| formula | space group | system | theory | result |
|---|---|---|---|---|
| Al₂Ba₂Te₅ | Aea2 | for T = 300 K | ML-r2SCAN | phonon thermal conductivity of the isotopically pure crystal 0.55 W/mK |
| Pd₃K₄Cs₂C₆ | C222₁ | - | ML-r2SCAN | directionally averaged lattice thermal conductivity κl at 300 K for a monoisotopic composition (Peierls–Boltzmann equation, r2SCAN) 2.14 W/mK |
| Ga₄CaMgO₈ | Imm2 | - | ML-r2SCAN | directionally averaged lattice thermal conductivity κl at 300 K for a monoisotopic composition (Peierls–Boltzmann equation, r2SCAN) 7.1 W/mK |
| HfCu₂Sn₂Po₄ | R3 | - | ML-r2SCAN | directionally averaged lattice thermal conductivity κl at 300 K for a monoisotopic composition (Peierls–Boltzmann equation, r2SCAN) 0.74 W/mK |
| Ge₄Te₃S | Pmn2₁ | for T = 300 K | ML-r²SCAN+rVV10 | phonon thermal conductivity of the isotopically pure crystal 1.87 W/mK |
| CoSnTeO6 | P42nm | at 300 K | ML-r²SCAN+U | phonon thermal conductivity of the isotopically pure crystal 20.3 W/mK |
| Cr₂LuLiO₈ | P2/c | for T = 300 K | ML-r2SCAN | phonon thermal conductivity of the isotopically pure crystal 1.27 W/mK |
| CuNa₂O₂ | Immm | for T = 300 K | ML-r2SCAN | phonon thermal conductivity of the isotopically pure crystal 12.3 W/mK |
| SnAuYTe₃ | Pnma | temperature: 300 | ML-r²SCAN+rVV10 | directionally averaged lattice thermal conductivity κl at 300 K for a monoisotopic composition (Peierls–Boltzmann equation, r2SCAN) 0.51 W/mK |
| UCaBa₂O₆ | P2₁/c | for T = 300 K | ML-r2SCAN | phonon thermal conductivity of the isotopically pure crystal 1.78 W/mK |
| Hg₃Be₂Ca₁₀Sr₅Se₂₀ | I4̄2m | temperature: 300 | ML-r2SCAN | directionally averaged lattice thermal conductivity κl at 300 K for a monoisotopic composition (Peierls–Boltzmann equation, r2SCAN) 0.81 W/mK |
| K3MoCl6 | P-31c | at 300 K | ML-r²SCAN+U+rVV10 | phonon thermal conductivity of the isotopically pure crystal 0.71 W/mK |
| BaSr2MgSi2O8 | P-3m1 | temperature: 300 | ML-r2SCAN | directionally averaged lattice thermal conductivity κl at 300 K for a monoisotopic composition (Peierls–Boltzmann equation, r2SCAN) 2.59 W/mK |
| Li4MgZnO4 | I-42m | - | ML-r2SCAN | directionally averaged lattice thermal conductivity κl at 300 K for a monoisotopic composition (Peierls–Boltzmann equation, r2SCAN) 12.1 W/mK |
| Mn₃Co₄Si₃O₁₃ | P1̄ | temperature: 300 | ML-r2SCAN | directionally averaged lattice thermal conductivity κl at 300 K for a monoisotopic composition (Peierls–Boltzmann equation, r2SCAN) 3.3 W/mK |
| InSm₃S₆ | Pnnm | - | ML-r²SCAN+rVV10 | directionally averaged lattice thermal conductivity κl at 300 K for a monoisotopic composition (Peierls–Boltzmann equation, r2SCAN) 1.85 W/mK |